Machine-learning estimates

## glassy gallium tin magnesium oxide (Sn/(Ga+Sn+Mg) = 0.42, Mg/(Ga+Sn+Mg) = 0.1)
ML-r2SCAN results
remark: a learned potential made the glass
total dielectric constant (electronic + ionic): 13.0

## glassy Si-doped ZrO₂ (24 cation % Si)
ML-r2SCAN results
remark: a learned potential made the glass
total dielectric constant (electronic + ionic): 17.6

## amorphous Cu86Sc8Si6 oxynitride with 30% N
ML-r2SCAN results
remark: a learned potential made the glass
total dielectric constant (electronic + ionic): 14.8

## glassy niobium phosphorus boron oxide (P/(Nb+P+B) = 0.22, B/(Nb+P+B) = 0.17)
ML-r2SCAN results
remark: a learned potential made the glass
total dielectric constant (electronic + ionic): 14.5

## glassy SiCaON (30.4 at.% Si, 7.6 at.% Ca, 49 at.% O and 13 at.% N)
ML-r2SCAN results
remark: a learned potential made the glass
total dielectric constant (electronic + ionic): 6.79

## amorphous Al43Hf29Sc28 oxide
ML-r2SCAN results
remark: a learned potential made the glass
total dielectric constant (electronic + ionic): 14.9

## glassy Ti-doped TeO₂ (22 cation % Ti)
ML-r2SCAN results
remark: a learned potential made the glass
total dielectric constant (electronic + ionic): 24.2

## glassy Se-S-Ge (18 at.% S and 13 at.% Ge, balance Se)
ML-r2SCAN results
remark: a learned potential made the glass
total dielectric constant (electronic + ionic): 7.07

## glassy hafnium tantalum scandium oxide (Ta/(Hf+Ta+Sc) = 0.38, Sc/(Hf+Ta+Sc) = 0.22)
ML-r2SCAN results
remark: a learned potential made the glass
total dielectric constant (electronic + ionic): 19.3

## amorphous Si91Y9 oxynitride with 78% N
ML-r2SCAN results
remark: a learned potential made the glass
total dielectric constant (electronic + ionic): 9.0

## glassy S-P-Te (31 at.% P and 23 at.% Te, balance S)
ML-r2SCAN results
remark: a learned potential made the glass
total dielectric constant (electronic + ionic): 12.4

## glassy zinc calcium gallium oxide (Ca/(Zn+Ca+Ga) = 0.27, Ga/(Zn+Ca+Ga) = 0.16)
ML-r2SCAN results
remark: a learned potential made the glass
total dielectric constant (electronic + ionic): 12.5

## amorphous Si28As48Se24
ML-r2SCAN results
remark: a learned potential made the glass
total dielectric constant (electronic + ionic): 9.9

## glassy Ge-doped SiO₂ (7 cation % Ge)
ML-r2SCAN results
remark: a learned potential made the glass
total dielectric constant (electronic + ionic): 3.86

## glassy La-H-N (33 at.% H and 26 at.% N, balance La, density 1.779 g/cm³)
ML-r2SCAN results
remark: a learned potential made the glass
total dielectric constant (electronic + ionic): 18.5

## amorphous B84La10Ni6 oxide
ML-r2SCAN results
remark: a learned potential made the glass
total dielectric constant (electronic + ionic): 5.98